ML-DFT-r2SCAN predicts that HfSc20Si3Au12 (space group I-42m) has a reflectance (dip in reflectance) of 40 %.